Crystal; Symmetry; Case; Theory; Remark; Result
Mo (110)/TiO2-ended SrTiO3 (001) (cubic perovskite type); -; -; ML-r2SCAN+rVV10 with HSE06 band edges; -; electron barrier height 0.12 eV
Y5Os2O12; C2/m; neutral O vacancy, O-rich; ML-r2SCAN meta-GGA; -; defect formation enthalpy ΔH_f 4.04 eV
(11-3)-oriented LaAu2Al3 surface; No. 12; -; an ML model of the study of adsorption in HSE06+D4 (starting from r2SCAN's structures); -; energy change on hydrogen adsorption using the HSE06 hybrid functional with Grimme's D4 dispersion -0.55 eV
Be3Cd3Mo4W2N12; No. 12; -; ML-r2SCAN meta-GGA; without LO-TO splitting; maximum zone-center phonon frequency (no LO-TO splitting) 847 cm^-1
monolayer BiOCl on RuAl(110); -; -; ML-r2SCAN+rVV10 with HSE06 band edges; this method failed a lab check; electron barrier height -0.26 eV
Sb (01-12)/1L-phosphorene contact; -; -; ML-r2SCAN+rVV10 with HSE06 band edges; this method failed a lab check; electron barrier height 0.50 eV
SrBe11As2P6; No. 119; -; ML-r2SCAN+rVV10; -; effective hole mass 0.44 m₀
L12 ZnCu3; -; neutral Cu monovacancy (V_Cu), μ_Cu at the Cu-rich limit; ML-r2SCAN meta-GGA; -; defect formation enthalpy ΔH_f 0.93 eV
SbVO5; No. 62; neutral vanadium monovacancy (v_V), μ_V at the V-rich limit; ML-r2SCAN meta-GGA; -; defect formation enthalpy ΔH_f 12.73 eV
InGaAs (In content 75%)/In0.625Al0.3125Ga0.0625As interface, strained to AlAs0.25P0.75 (110); -; -; ML-HSE06 + SOC; this method failed a lab check; conduction band step from In0.75Ga0.25As to In0.625Al0.3125Ga0.0625As 0.26 eV
Sn (100)/1L-PtSe2 contact; -; -; ML-r2SCAN+rVV10; -; unrelaxed W_sep 0.49 J/m2
La3Ta electrode on a-ZrO2; -; -; ML-r2SCAN meta-GGA; a learned potential made the glass; rigid work of separation 3.74 J/m2
MgTiIrCd; No. 119; -; ML-r2SCAN meta-GGA; -; unscreened plasma frequency 3.16 eV
Y in the Rh matrix (T = 600 K); -; -; ML-r2SCAN meta-GGA; -; Gibbs energy of GB segregation -1.20 eV
(110)-oriented FeO surface; No. 216; -; ML-r2SCAN meta-GGA; -; ionization energy 3.84 eV
(130)-oriented Al2Se3 surface; No. 36; -; ML-r2SCAN+rVV10; -; ionization energy 6.31 eV
P4/nmm BiOF (001)/F-43m NbFeSb (100); -; -; ML-r2SCAN+rVV10 with HSE06 band edges; -; valence band step from NbFeSb to BiOF -3.25 eV
ZnS/InAsP (P content 56.25%) interface, strained to ZnSe (110); -; -; ML-HSE06 + SOC; this method failed a lab check; valence band step from InAs0.4375P0.5625 to ZnS -1.47 eV
ScSn3BiS8; No. 115; -; ML-r2SCAN+rVV10; -; unscreened plasma frequency 2.43 eV
Sn3WO6; No. 15; Al interstitial (Al_i); an ML model of the study of a defect (r2SCAN+rVV10, against HSE06's band edges); further charges may be stable; ΔE_f of the defect at midgap under optimal growth conditions for its formation 2.08 eV
Rh (111)/Sb2O3 (100) (valentinite type); -; -; ML-r2SCAN+rVV10 with HSE06 band edges; -; electron barrier height 1.46 eV
P42/mnm IrO2 (100) on a P41212 SiO2 (001) substrate; -; -; ML-r2SCAN+rVV10; this method failed a lab check; work per unit area to separate the interface into two free surfaces 2.42 J/m2
In0.1875Al0.8125As0.8125P0.1875/In0.5625Al0.4375As0.375P0.625 interface, strained to InP (001); -; -; ML-HSE06 + SOC; this method failed a lab check; conduction band step from In0.1875Al0.8125As0.8125P0.1875 to In0.5625Al0.4375As0.375P0.625 0.03 eV
amorphous Ge64B36; -; -; ML-r2SCAN meta-GGA; a learned potential made the glass; density (d) 5.14 g/cm3